non-crystalline Mg-doped ZrO₂ (13 cation % Mg) / ML-r2SCAN meta-GGA (remark: a learned potential made the glass) / static dielectric constant 23.0
non-crystalline Si-Y-Al-P-O (cation ratio Si:Y:Al:P = 72:12:11:5) / ML-r2SCAN meta-GGA (remark: a learned potential made the glass) / static dielectric constant 5.35
non-crystalline Al-K-Si-Sr-O (cation ratio Al:K:Si:Sr = 51:21:15:13) / ML-r2SCAN meta-GGA (remark: a learned potential made the glass) / static dielectric constant 7.7
amorphous Hf50La22Zr22Ti6 oxide / ML-r2SCAN meta-GGA (remark: a learned potential made the glass) / static dielectric constant 21.9
non-crystalline Zn-Sn-Si-O (cation ratio Zn:Sn:Si = 62:32:6) / ML-r2SCAN meta-GGA (remark: a learned potential made the glass) / static dielectric constant 13.6
non-crystalline W/Si-doped SnO₂ (15 cation % W and 8 cation % Si) / ML-r2SCAN meta-GGA (remark: a learned potential made the glass) / static dielectric constant 13.5
non-crystalline Hf-Y-Zr-O (cation ratio Hf:Y:Zr = 67:23:10) / ML-r2SCAN meta-GGA (remark: a learned potential made the glass) / static dielectric constant 19.8
non-crystalline Si-B-Ca-O (cation ratio Si:B:Ca = 54:40:6) / ML-r2SCAN meta-GGA (remark: a learned potential made the glass) / static dielectric constant 4.19
amorphous Ge61Y24Zn15 oxide / ML-r2SCAN meta-GGA (remark: a learned potential made the glass) / static dielectric constant 11.2
amorphous Si75La14Zr11 oxide / ML-r2SCAN meta-GGA (remark: a learned potential made the glass) / static dielectric constant 7.25
non-crystalline Ca₁₈.₅Si₁₇.₆B₉O₃₀.₈N₂₄.₂ / ML-r2SCAN meta-GGA (remark: a learned potential made the glass) / static dielectric constant 9.9
amorphous Ti79Zr15Si6 oxide / ML-r2SCAN meta-GGA (remark: a learned potential made the glass) / static dielectric constant 27.3
non-crystalline indium-tantalum-arsenic-selenium (31 at.% In, 26 at.% Ta, 11 at.% As and 32 at.% Se) / ML-r2SCAN meta-GGA (remark: a learned potential made the glass) / static dielectric constant 23.5
non-crystalline Ba-Nb-O (cation ratio Ba:Nb = 56:44) / ML-r2SCAN meta-GGA (remark: a learned potential made the glass) / static dielectric constant 14.6
amorphous As46Ga39Se15 / ML-r2SCAN meta-GGA (remark: a learned potential made the glass) / static dielectric constant 15.9
non-crystalline IGTO (In:Ga:Sn = 42:35:23) / ML-r2SCAN meta-GGA (remark: a learned potential made the glass) / static dielectric constant 14.4